Estimated by a model fitted to DFT

| compound | functional | remark | result |
|---|---|---|---|
| F-43m NiMnSb(110) on C2/m Ni3Sn4(001) | ML-estimated r²SCAN+rVV10 | - | work of separation per unit area 2.2 J m-2 |
| monoclinic CuAl(101̄)/cubic ScPt₃(100) junction | ML-estimated r²SCAN+rVV10 | - | work of separation per unit area 4.4 J m-2 |
| Zr(0001) on PbF2(111) (fluorite structure) | ML-estimated r²SCAN+rVV10 | this method failed a lab check: a work of adhesion's change between two substrates | interface separation energy 2.3 J m-2 |
| tetragonal yttrium tetraboride (110)/kagome CoSn(101̄0) junction | ML-estimated r²SCAN+rVV10 | - | work of separation per unit area 3.2 J m-2 |
| D8m pentavanadium trisilicide (110)/cubic silicon(110) junction | ML-estimated r²SCAN+rVV10 | this method failed a lab check: work of separation | work of separation per unit area 3.6 J m-2 |
| orthorhombic FeAl₆(001)/monoclinic zinc metavanadate (201) junction | ML-estimated r²SCAN+rVV10 | this method failed a lab check: work of separation | work of separation per unit area 2.7 J m-2 |
| P3121 Se(10-10) on R-3m NaN3(11-20) | ML-estimated r²SCAN+rVV10 | - | work of separation per unit area 0.2 J m-2 |
| α-W(110)/scheelite calcium tungstate (001) junction | ML-estimated r²SCAN+rVV10 | this method failed a lab check: work of separation | work of separation per unit area 1.5 J m-2 |
| Ce(111) on V-ended V3Si(001) (A15 structure) | ML-estimated r²SCAN+rVV10 | this method has passed no lab check, and failed one on pairs that react | interface separation energy 3.2 J m-2 |
| hexagonal technetium(101̄1)/tetragonal pentamolybdenum trisilicide (101) junction | ML-estimated r²SCAN+rVV10 | - | work of separation per unit area 5.1 J m-2 |
| I4/mcm W2B(101) on Fm-3m LiBr(100) | ML-estimated r²SCAN+rVV10 | this method failed a lab check: work of separation | work of separation per unit area 0.6 J m-2 |
| hexagonal nickel antimonide (101̄0)/perovskite gadolinium orthogallate (100) junction | ML-estimated r²SCAN+rVV10 | this method failed a lab check: work of separation | work of separation per unit area 0.8 J m-2 |
| Pnma SrRuO3(010) on P6/mmm ZrB2(11-20) | ML-estimated r²SCAN+rVV10 | - | work of separation per unit area 3.5 J m-2 |
| orthorhombic BaPd(010)/bcc molybdenum(100) junction | ML-estimated r²SCAN+rVV10 | - | work of separation per unit area 2.1 J m-2 |
| fcc rhodium(100)/defect chalcopyrite zinc indium selenide (100) junction | ML-estimated r²SCAN+rVV10 | this method failed a lab check: work of separation | work of separation per unit area 1.9 J m-2 |
| P4/mmm CoPt(100) on Fm-3m Ag(100) | ML-estimated r²SCAN+rVV10 | - | work of separation per unit area 2.8 J m-2 |